ML-r2SCAN+rVV10 gives Rh(001)/B-ended VB₂(0001) (aluminium diboride type) (remark: this method failed a lab check) a work of separation of 5.20 J/m².
ML-r2SCAN+rVV10 gives RuAl(110)/GaPO₄(01−12) (berlinite type) (remark: this method failed a lab check) a work of separation of 1.22 J/m².